Predictions of a model fitted to DFT:

According to ML-r²SCAN+rVV10 shifted to the HSE06 gap, YSCl (Pnma) has a birefringence at long wavelengths of 0.108.
At the ML-r²SCAN+rVV10 shifted to the HSE06 gap level, triclinic C10H9IN4S (P-1) shows a birefringence at long wavelengths of 0.51.